Surrogate-model predictions for materials that may not exist (not calculations).

With ML-r2SCAN with HSE06 band edges, we obtain for manganese replacing germanium (MnGe) in wurtz-stannite CdAg$_2$GeS$_4$ (remark: further charges may be stable) a trap depth E$_c$ − E$_t$ (+1/0) of 1.52 eV. Calculations on P-3m1 MgAl$_2$C$_2$(0001)/Fm-3m calcium sulfide (100) with ML-r2SCAN+rVV10 with HSE06 band edges yield a conduction band offset of MgAl$_2$C$_2$ with respect to CaS of 1.03 eV. Calculations on CaPt3Si (P4mm) with ML-r²SCAN yield an imaginary part of the interband dielectric function at 1.5 eV of 36.6. With ML-GW (G₀W₀@r2SCAN), we obtain for HgAg$_2$GeO$_4$ (Pmn2$_1$) a predicted SOC-corrected minimum direct gap of 1.00 eV.